Surrogate-model predictions

We ran estimated r2SCAN+rVV10 on MgMoN₂(101̄2) [P6₃/mmc] on top of gallium arsenide (100) [F4̄3m] and found that its work of separation is 1.6 J/m².
We ran estimated r2SCAN+rVV10 on cobalt(100) [Fm3̄m] on top of palladium monotelluride (0001) [P6₃/mmc] and found that its work of separation is 2.7 J/m².
We ran estimated r2SCAN+rVV10 on bismuth iridate (100) [Fd3̄m] on top of Sb₂Te(0001) [P3̄m1] and found that its work of separation is 0.5 J/m².
When Ba₂ZnSb₂(010) [Ibam] on top of germanium dioxide (100) [P4₂/mnm] is calculated with estimated r2SCAN+rVV10, the work of separation is 0.8 J/m².
We ran estimated r2SCAN+rVV10 on Pnnm Zr2Se(100) on Pm-3m HfRu(100) and found that its work of separation is 3.3 J/m².
We ran estimated r2SCAN+rVV10 on vanadium(110) [Im3̄m] on top of copper disulfide (110) [Pa3̄] and found that its work of separation is 4.9 J/m².
We ran estimated r2SCAN+rVV10 on Fm-3m YH2(111) on R-3m Bi3Se4(0001) and found that its work of separation is 1.9 J/m².
We ran estimated r2SCAN+rVV10 on C2/c Pd5B2(100) on Fd-3m Si(110) (remark: this method failed a lab check: work of separation) and found that its work of separation is 3.1 J/m².
We ran estimated r2SCAN+rVV10 on P6/mmm TiB2(10-11) on P-3m1 Nd2O3(01-11) (remark: this method failed a lab check: work of separation) and found that its work of separation is 1.7 J/m².
We ran estimated r2SCAN+rVV10 on TiRu(110) [Pm3̄m] on top of nickel(110) [Fm3̄m] and found that its work of separation is 5.1 J/m².
We ran estimated r2SCAN+rVV10 on LuRh₂(111) [Fd3̄m] on top of MgBe₂N₂(0001) [P3̄m1] (remark: this method failed a lab check: work of separation) and found that its work of separation is 1.9 J/m².
When tantalum diboride (101̄2) [P6/mmm] on top of trinickel phosphide (100) [I4̄] is calculated with estimated r2SCAN+rVV10, the work of separation is 4.3 J/m².
When Co₂MnAl(111) [Fm3̄m] on top of hafnium diboride (112̄0) [P6/mmm] is calculated with estimated r2SCAN+rVV10, the work of separation is 4.7 J/m².
We ran estimated r2SCAN+rVV10 on lithium(110)/divanadium carbide (110) (remark: this method has passed no lab check, and failed one on pairs that react) and found that its work of separation is 2.2 J/m².
We ran estimated r2SCAN+rVV10 on FeAl₆(100) [Cmcm] on top of Fe₃Al₂Si₄(010) [Cmcm] and found that its work of separation is 2.9 J/m².
When palladium silicide (101̄0) [P6̄2m] on top of YGa₂(0001) [P6/mmm] is calculated with estimated r2SCAN+rVV10, the work of separation is 3.3 J/m².